# Approximate values from a learned model for materials that may not exist

ML-r2SCAN meta-GGA predicts that monoclinic Fe2In3Pt4 in C2/m, No. 12 has a 650 nm reflectance of 58.5 %.
ML-r2SCAN meta-GGA predicts that La5Nb3Zn3Ni14 in P2/m has a 650 nm reflectance of 58.5 %.
ML-r2SCAN meta-GGA gives rhombohedral YHf9Sc2Fe12 in R-3m, No. 166 a 650 nm reflectance of 53.4 %.
ML-r2SCAN meta-GGA predicts that tetragonal Sc4Bi2N in I4/mmm, No. 139 has a 650 nm reflectance of 31.9 %.
ML-r2SCAN meta-GGA predicts that orthorhombic Sr3Ru2Si7 in Cmmm, No. 65 has a 650 nm reflectance of 55.4 %.
ML-r2SCAN meta-GGA gives trigonal MgTiIrCu in P31m, No. 157 a 650 nm reflectance of 51.5 %.
ML-r2SCAN meta-GGA gives trigonal Sc2MgIr3 in P-3m1, No. 164 a 650 nm reflectance of 63.0 %.
ML-r2SCAN meta-GGA predicts that rhombohedral CaPd2Ga in R-3m, No. 166 has a 650 nm reflectance of 62.6 %.
ML-r2SCAN meta-GGA gives Ca3NiGa3Ge2 in P-62m a 650 nm reflectance of 58.1 %.
ML-r2SCAN meta-GGA gives orthorhombic SrIr5 in Imma, No. 74 a 650 nm reflectance of 70.2 %.
ML-r2SCAN meta-GGA gives Cu2AlIn in P21/m a 650 nm reflectance of 72.1 %.
ML-r2SCAN meta-GGA predicts that Ti2ZnSi in Amm2 has a 650 nm reflectance of 49.7 %.
ML-r2SCAN meta-GGA gives tetragonal AlRu4Rh6 in I-42m, No. 121 a 650 nm reflectance of 76.4 %.
ML-r2SCAN meta-GGA predicts that InTiRh in I4/mmm has a 650 nm reflectance of 54.6 %.
ML-r2SCAN meta-GGA gives Hf12CuIr2Pt10 in I4mm a 650 nm reflectance of 55.4 %.
ML-r2SCAN meta-GGA predicts that tetragonal W2Rh in I4/mmm, No. 139 has a 650 nm reflectance of 61.4 %.
ML-r2SCAN meta-GGA gives Mg16Ga13AgPd4 in P2/m a 650 nm reflectance of 77.5 %.
ML-r2SCAN meta-GGA predicts that tetragonal La2Mn2Si5Pt7Au2 in P4/mmm, No. 123 has a 650 nm reflectance of 51.1 %.
ML-r2SCAN meta-GGA predicts that tetragonal Mg3Mn3Nb6Ga6W10 in P4/mmm, No. 123 has a 650 nm reflectance of 56.7 %.
ML-r2SCAN meta-GGA gives tetragonal La2Ni4AuSb3 in P-4m2, No. 115 a 650 nm reflectance of 48.7 %.
ML-r2SCAN meta-GGA predicts that monoclinic VRh2Pd8 in C2/m, No. 12 has a 650 nm reflectance of 75.7 %.
ML-r2SCAN meta-GGA gives hexagonal Cr5ZnSi3 in P6_3/mcm, No. 193 a 650 nm reflectance of 51.5 %.
ML-r2SCAN meta-GGA predicts that tetragonal TaZnAl2 in I4/mmm, No. 139 has a 650 nm reflectance of 45.6 %.
ML-r2SCAN meta-GGA gives trigonal Sr6NiAg in P-31c, No. 163 a 650 nm reflectance of 66.0 %.
ML-r2SCAN meta-GGA predicts that tetragonal ordered Mg2.5Zn0.5Cu2 in P4/mmm, No. 123 has a 650 nm reflectance of 82.4 %.
ML-r2SCAN meta-GGA gives monoclinic Y8Al8V3Ge in C2/m, No. 12 a 650 nm reflectance of 52.5 %.
ML-r2SCAN meta-GGA predicts that orthorhombic Sr2IrAgAl4 in Amm2, No. 38 has a 650 nm reflectance of 58.2 %.
ML-r2SCAN meta-GGA predicts that LaHf3Ag2 in P6/mmm has a 650 nm reflectance of 59.5 %.
ML-r2SCAN meta-GGA predicts that rhombohedral La4Zn3In in R-3m, No. 166 has a 650 nm reflectance of 59.2 %.
ML-r2SCAN meta-GGA predicts that monoclinic Ba2Rh2Ge in C2/c, No. 15 has a 650 nm reflectance of 50.4 %.
ML-r2SCAN meta-GGA predicts that monoclinic NbZn2Cu6 in C2/m, No. 12 has a 650 nm reflectance of 60.8 %.
ML-r2SCAN meta-GGA gives CeEu3O6 in R-3 a 650 nm reflectance of 10.6 %.